At the ML-DFT-r2SCAN level, a dilute solid solution of silver in fcc gold shows a ΔH_sol (elemental solute reference) of -0.2 eV. At the ML-DFT-r2SCAN level, a dilute Si solute in Cu in Fm-3m shows a ΔH_sol (elemental solute reference) of -0.2 eV.